Machine-learning estimates, not calculations

zinc-blende SiGe (F-43m), nearest-neighbor pair of interstitial Cr and Sr in place of one Ge atom, an ordered alloy; surrogate HSE06; binding energy evaluated at the conduction band's bottom 0.85 eV
anatase TiO2, +5 state of Ta interstitial; ML-predicted r2SCAN; diffusion barrier 2.09 eV
monoclinic ZrO2, I_O substitution next to an Y atom occupying a Zr site; estimated HSE06 (remark: shallow levels aren't counted); location of ε(+2/0) above the valence band edge 0.97 eV
diamond-cubic Ge (Fd-3m), P replacing a Ge atom paired with a Ni_i interstitial; ML-predicted HSE06; binding energy with the Fermi level at mid-gap 0.02 eV
tetragonal GeO2, vacancy on the Ge site beside K on the Ge site; surrogate HSE06; E_B (neutral) 3.52 eV
zinc-blende ZnSe (F-43m), O_i interstitial beside Nb substituting for Zn; ML-estimated HSE06; binding energy associated with Nb_Zn(+1) + O_i(0) → Nb_Zn–O_i(+1) 0.29 eV
α-quartz SiO2, nearest-neighbour configuration of one N atom in place of a host O atom and an interstitial O atom; ML-HSE06 (remark: shallow levels aren't counted); +1/0 level relative to the VBM 1.83 eV
4H-SiC, Y substituting for C adjacent to a single Be atom replacing C; ML-estimated HSE06; stabilization energy of the pair in Be_C(+1) + Y_C(+2) → Be_C–Y_C(+3) 2.16 eV
corundum (Al2O3), one Ta atom in place of a host Al atom directly beside a single Sn atom replacing Al; surrogate HSE06; binding energy (positive if they attract) (Sn_Al(+1) + Ta_Al(+1) → Sn_Al–Ta_Al(+2)) -0.3 eV
monoclinic HfO2 (P21/c), Sc on Hf's site next to interstitial vanadium (V, which isn't a vacancy); ML-predicted hybrid DFT (HSE06); binding energy (positive if they attract) (Sc_Hf(-1) + vanadium_i(-1) → Sc_Hf–vanadium_i(-2)) 0.04 eV
HfZrO4 (Pc), V_Hf vacancy beside Te on the O site, an ordered alloy; estimated HSE06 (remark: shallow levels aren't counted); transition level for -2/-4 relative to the VBM 3.2 eV
zircon, ZrSiO4, Ti at a site normally held by Si directly beside one Y atom in place of a host Zr atom; ML-HSE06; reaction energy gain for Ti_Si(-1) + Y_Zr(-1) → Ti_Si–Y_Zr(-2) -0.23 eV
wurtzite ZnO, Lu on Zn moving with a neighbouring V_Zn [-1]; ML-predicted r2SCAN; migration enthalpy 1.45 eV
CaF2 (Fm-3m), Br_F-O_F pair; ML-HSE06; fixed-charge binding energy for Br_F(+1) + O_F(+1) → Br_F–O_F(+2) 1.35 eV
zinc-blende GaSb (F-43m), C interstitial next to the Sb vacancy; ML-HSE06; binding energy (positive if they attract) (v_Sb(+1) + C_i(0) → v_Sb–C_i(+1)) 2.07 eV
hexagonal La2O3, O replacing a La atom paired with S in place of one O atom; ML-predicted HSE06; charge-neutral pair binding energy 2.07 eV
wurtzite GaN (P63mc), complex of C at a Ga site and Y at a Ga site; ML-estimated HSE06 (remark: shallow levels aren't counted); (+1/0) level measured from the valence band maximum 3.04 eV
bulk hexagonal BN, Fe at an interstitial site directly beside B occupying one N site; ML-predicted HSE06; association energy for B_N(0) + Fe_i(+1) → B_N–Fe_i(+1) 2.5 eV
MgO (Fm-3m), Lu occupying one Mg site paired with the Ga-on-O substitution at nearest-neighbour distance; ML-HSE06 (remark: shallow levels aren't counted); (+2/+1) level measured from the valence band maximum 2.61 eV
zinc-blende GaP, N-on-P substitution as a nearest neighbour of one Li atom in an interstitial position; estimated HSE06; binding energy for N_P(0) + Li_i(+1) + 2 e⁻ → N_P–Li_i(-1) 0.18 eV
silicon, P on Si's site next to interstitial C; estimated HSE06; binding energy (Fermi level at the valence band's top) 0.09 eV
wurtzite AlN (P63mc), vacancy on the N sublattice directly beside a single N vacancy; ML-estimated HSE06 (remark: shallow levels aren't counted); transition level below conduction band (+2/+1) 2.24 eV
beta-Si3N4, single Be atom replacing Si as a nearest neighbour of Sn at a site normally held by Si; surrogate HSE06 (remark: shallow levels aren't counted); transition level above valence band (-2/-4) 5.03 eV
zinc-blende GaAs (F-43m), complex of gallium on the arsenic site and a phosphorus atom occupying an arsenic site; ML-estimated HSE06; binding energy of the pair in charge state 0 0.23 eV